Estimates, from a fitted model

For each compound: ML-estimated heat of formation [eV per atom]; ML-estimated atomic volume [Å³]; ML-estimated melting point T_m [kelvins]
Sn5O2(NbO4)2: -2.0 16.33 1116
Fe3SeBr10: -0.57 29.7 560
CoS1.3Ga0.7: -0.62 15.59 1319
RbSbRhIBr6: -0.9 33.7 621
OAs: -1.0 17.43 645
PrSeI: -2.0 33.9 1472
Pt0.67S1.5Se0.5: -0.31 20.0 934
Sr3Si2O7: -3.4 14.88 1968